Rb3ThTlTe4 [Pnma] by ML-HSE06 -> electronic part of the relative permittivity (ε_el) 5.03
WSeS [Pnma], V_W by ML-r2SCAN with HSE06 band edges (remark: further charges may be stable) -> (0/-) thermodynamic transition level above the valence band edge 0.57 eV
amorphous Ge14S23Se63 by ML-r2SCAN+rVV10 (remark: a learned potential made the glass) -> Young's modulus 11.5 GPa
Ca2HgCdSe4 [I-42m] by ML-r2SCAN -> r2SCAN-calculated ε_inf 5.42